Neither calculated nor measured, every value below is a machine-learned model's estimate of what the named method would find. Some random noise has been added.

The ML-predicted HSE value of the binding energy E_b for neutral defects (positive means attraction) for a Bi-for-Ge substitution next to the Al interstitial (Bi_Ge–Al_i) in zinc-blende GeSi (ordered alloy) is 0.3 eV.
As for an overlayer of TiAl (101) on LiCl (110) (rock salt type) with hydrogen impurities at 2.7e14 cm⁻² at the buried interface (remark: this method failed a lab check: a work of adhesion's change between two substrates), the relaxed separation work (lower of the values for leaving the impurity on the film or on the substrate) with ML-predicted r2SCAN+rVV10 comes out at 0.9 J/m^2.
The ML-predicted HSE prediction for the E_bind for neutral pair from neutral constituents (energy released on pairing) of phosphorus replacing arsenic next to interstitial vanadium in cubic BAs (F-43m) is 1.3 eV.
Modelling a substitutional silicon atom at the boundary between Ge (110) and a film of HfGe (FeB type) (remark: an idealized interface) with ML-predicted r²SCAN, one finds that the dopant segregation energy is 0.24 eV.
